Machine-learning estimates for real and hypothetical materials (not first-principles results)

We ran ML-DFT (r2SCAN) on GeSb2O7 (space group Pnma) and found that its estimated band gap Eg is 1.53 eV.
We ran ML-DFT (r2SCAN) on amorphous Mo47Mg30B23 oxynitride with 8% N (remark: a learned potential made the glass) and found that its static relative permittivity εr is 10.7.
When Ba₅Sc₅Ag₂ (space group P4/n) is calculated with ML-DFT (r2SCAN), the estimated band gap Eg is 0.00 eV.
When Na2CuO2 (space group P63mc) is calculated with ML-r²SCAN+U, the bulk modulus is 65 GPa.
We ran ML-DFT (r2SCAN) on AgTiNbO₅ (space group P1̄) and found that its mean linear CTE at 300 K is 6.5 ×10⁻⁶ K⁻¹.
When the (0001) surface of Ti3ZnCN (space group P-3m1) is calculated with ML-RPBE, the RPBE ΔE_ads(*H) is -1.15 eV.
We ran ML-r²SCAN+rVV10 on the LaOI homobilayer (remark: this method failed a lab check) and found that its interfacial work of separation is 0.257 J/m^2.
When the Ge₀.₆₂₅Si₀.₃₇₅–Ge₀.₈₇₅Si₀.₁₂₅ heterointerface on a (001) Si₀.₇₅Ge₀.₂₅ substrate is calculated with ML-HSE06 with spin–orbit coupling (remark: this method failed a lab check), the valence band discontinuity ΔEv (positive if higher in Si₀.₃₇₅Ge₀.₆₂₅) is -0.27 eV.
When Cd2InTaN4 (space group Pmn21) (at 300 K) is calculated with ML-DFT (r2SCAN), the κL (isotopically pure) is 22.9 W/(m·K).
We ran ML-DFT (r2SCAN) on Si and Hf on each other's sites in Ba2HfSi2O8 (space group P4bm) (charge: 0) and found that its antisite pair formation energy (nearby sites) is 3.11 eV.
When In0.5625Ga0.4375As/In0.8125Al0.1875As0.25P0.75 on InP(110) is calculated with ML-HSE06 with spin–orbit coupling (remark: this method failed a lab check), the conduction band discontinuity ΔEc (positive if higher in In₀.₈₁₂₅Al₀.₁₈₇₅As₀.₂₅P₀.₇₅) is 0.41 eV.
When a-Si₂₄N₁₁O₂₅H₄₀ (mass density 3.035 g cm⁻³) is calculated with ML-r²SCAN+rVV10 (remark: a learned potential made the glass), the energy of formation ΔEf is -0.87 eV per atom.